Machine-learning estimates (not simulated directly).

Q: What does ML-DFT (r2SCAN) give for Pb2PoTe (space group I41/amd)?
A: The hole mass is 0.130 m_e.

Q: What does ML-r2SCAN+U give for SrCCoFeO6 (space group Cm)?
A: The hole mass is 4.4 m_e.

Q: What does ML-DFT (r2SCAN) give for ThHf3Y8Si4N16O4 (space group P-1)?
A: The hole mass is 1.94 m_e.

Q: What does ML-r2SCAN+rVV10 give for Mo(S2O4)2·2H2O (space group C2/c)?
A: The hole mass is 7.3 m_e.

Task: estimate the ML-r2SCAN+rVV10 result for ZrAgKF6 (space group P-62m).
Answer: hole mass 28.5 m_e

Task: estimate the ML-DFT (r2SCAN) result for Cu5KSe3 (space group Pmma).
Answer: hole mass 0.54 m_e

Task: estimate the ML-r2SCAN+U result for KCuO2 (space group C2/m).
Answer: hole mass 3.22 m_e

Task: estimate the ML-DFT (r2SCAN) result for SrAgBAs2O8 (space group P-1).
Answer: hole mass 12.4 m_e